This document contains no calculations or measurements, only machine-learned estimates of what each named method would give. Some random noise has been added.

ML-predicted HSE06 neutral-state binding energy for one Ba atom in place of a host Si atom directly beside a single Ag atom replacing Ge in SiGe, ordered as zinc blende (the real alloy is random): about 1.90 eV.
For the Cr_i defect located at the Si(001)/PtGe boundary (remark: an idealized interface), ML-predicted r2SCAN gives the best-site segregation energy as about -1.6 eV.
In ML-predicted HSE06, the binding energy (neutral pair relative to its separate neutral parts, positive if bound) associated with a pair of adjacent defects in SiGe, ordered as zinc blende (the real alloy is random) comprising Ta occupying one Si site and Be substituting for Si is 1.1 eV.
[ML-predicted r2SCAN] The segregation energy (final minus initial energy as the dopant leaves the semiconductor interior for the best interface site) for Mg on the Ge sublattice located at the Ge(111)/Gd3Si5 boundary (remark: an idealized interface) is about -1.0 eV.
With ML-predicted r2SCAN+rVV10, the interfacial work of separation (both surfaces relaxed, impurity retained by the one that binds it more strongly) for the Ag(001)-on-MoB2(10-14) (rhombohedral MoB2 structure) interface carrying 8.6e14 atoms/cm² of F (remark: this method has passed no lab check, and failed one on pairs that react) is 1.0 J/m².
What does ML-predicted HSE06 give for the neutral complex binding energy of zircon, ZrSiO4 containing a single Au interstitial and a single Ni interstitial as nearest neighbours? 3.1 eV.
For an extra Mo atom between lattice sites bound to a single Bi2V defect in germanium (remark: all defects neutral), we find the ML-predicted HSE06 incremental interstitial binding energy to be 2.2 eV.
For a system consisting of the Hf-on-Zn substitution in the first coordination shell of an interstitial Hf atom in wurtzite ZnO, the ML-predicted HSE06 binding energy (neutral pair relative to its separate neutral parts, positive if bound) is -0.7 eV.
If ML-predicted HSE06 is used for the vacancy-centred B3V cluster in silicon after capturing an extra Na atom between lattice sites (remark: all defects neutral), the resulting interstitial trapping energy is 3.77 eV.
Applied to the O vacancy in the first coordination shell of substitutional Nb on the Ge site in quartz-type GeO2, ML-predicted HSE06 gives the binding energy (drop in energy from two distant neutral defects to one neutral pair) as about 0.2 eV.
Q: What is the ML-predicted r2SCAN work of separation (relaxed, with the impurity staying on whichever surface gives the lower energy) for the Os(0001)/Ni2Si(210) (Co2Si structure) stack with 12.1 atoms of N per square nanometre between the layers (remark: not checked against measurements)? A: 2.0 J/m2.
Within the ML-predicted r2SCAN approximation, the relaxed separation work for V(110) on X1 oxyorthosilicate-type La2SiO5(-101) with Mg impurities at 8.3e14 cm⁻² between them (remark: not checked against measurements) takes the value 0.9 J/m2.
